Surrogate-model predictions (not calculations)

1. Sb2As4S15 in Cm: ML-r2SCAN+rVV10 bulk modulus B 13.3 GPa
2. triclinic K3Pr3Cd3BS10 in P-1, #2: ML-r2SCAN meta-GGA bulk modulus B 33.2 GPa
3. monoclinic ordered Hf0.5Zr0.5Br4 in P2, #3: ML-r2SCAN+rVV10 bulk modulus B 13.0 GPa
4. monoclinic Cs9HfTi3Ga2Cl27 in Cm, #8: ML-r2SCAN+rVV10 bulk modulus B 14.7 GPa
5. Co5In6 in Immm: ML-DFT (PBEsol) bulk modulus B 127 GPa
6. K4Y6Ga9Fe5Au6 in Cmc21: ML-r2SCAN meta-GGA bulk modulus B 44.7 GPa
7. monoclinic C12H8N4Nd2O14 in C2/c, #15: ML-r2SCAN+rVV10 bulk modulus B 41.9 GPa
8. orthorhombic ordered SrLiAl0.5Ga0.5F6 in P212121, #19: ML-r2SCAN+rVV10 bulk modulus B 66 GPa
9. Tc5Pd2 in Ibam: ML-r2SCAN meta-GGA bulk modulus B 281 GPa
10. tetragonal Ru4AuGa5 in P4/mmm, #123: ML-r2SCAN meta-GGA bulk modulus B 202 GPa
11. monoclinic PbHg2O4 in C2/m, #12: ML-r2SCAN meta-GGA bulk modulus B 72 GPa
12. NdSbTe3 in R3m: ML-r2SCAN+D4 bulk modulus B 27.2 GPa